Machine-learning estimates, not calculations

When TaN(10-10) [P-62m]/tetragonal Hf5Te4(100) is calculated with estimated r²SCAN+rVV10, the work of separation is 1.82 J/m².
When rhombohedral Ge4As2Te7(0001)/palmierite-type Ba3P2O8(0001) is calculated with estimated r²SCAN+rVV10, the work of separation is 0.27 J/m².
We ran estimated r²SCAN+rVV10 on anti-ThCr2Si2-type Gd2BiO2(103)/tetragonal AlGaAs2(100) [zincblende (110)] (remark: this method failed a lab check: work of separation) and found that its work of separation is 0.96 J/m².
We ran estimated r²SCAN+rVV10 on Ni(111)/rock salt-structured TiC(001) (remark: this method has passed no lab check, and failed one on pairs that react) and found that its work of separation is 3.42 J/m².
We ran estimated r²SCAN+rVV10 on α-Ti3SiC2(0001)/trigonal SnS2(0001) (remark: this method failed a lab check: work of separation) and found that its work of separation is 3.95 J/m².
We ran estimated r²SCAN+rVV10 on hexagonal Sm(0001)/CsCl-type NdCd(111) and found that its work of separation is 1.99 J/m².
When Au(001)/TaN-terminated ε-Fe2N-structured Ta2N(11−21) is calculated with estimated r²SCAN+rVV10 (remark: this method has passed no lab check, and failed one on pairs that react), the work of separation is 3.5 J/m².
When monoclinic As2Te3(001)/cubic GaP(100) is calculated with estimated r²SCAN+rVV10, the work of separation is 0.63 J/m².
We ran estimated r²SCAN+rVV10 on tetragonal MnGa(001)/rhombohedral LiCoO2(10-14) (remark: this method failed a lab check: work of separation) and found that its work of separation is 3.31 J/m².
When cubic Co2MnSi(110)/cubic SrTe(100) is calculated with estimated r²SCAN+rVV10 (remark: this method failed a lab check: work of separation), the work of separation is 0.97 J/m².
We ran estimated r²SCAN+rVV10 on tetragonal TaAs(101)/cubic ZrO2(111) (remark: this method failed a lab check: work of separation) and found that its work of separation is 1.32 J/m².
We ran estimated r²SCAN+rVV10 on face-centered cubic Ni(111)/PbFCl-type LaSF(001) (remark: this method failed a lab check: work of separation) and found that its work of separation is 1.9 J/m².
We ran estimated r²SCAN+rVV10 on α-MoGe2(001)/monoclinic Ga2O3(100) (remark: this method failed a lab check: work of separation) and found that its work of separation is 0.99 J/m².
We ran estimated r²SCAN+rVV10 on cubic NbN(100)/orthorhombic PtO2(100) (remark: this method failed a lab check: work of separation) and found that its work of separation is 3.99 J/m².
When tetragonal InGaAs2(001) [zincblende (100)]/tetragonal LaCuOS(102) is calculated with estimated r²SCAN+rVV10, the work of separation is 0.83 J/m².
We ran estimated r²SCAN+rVV10 on hcp Lu(0001)/cubic YPd3(100) and found that its work of separation is 4.5 J/m².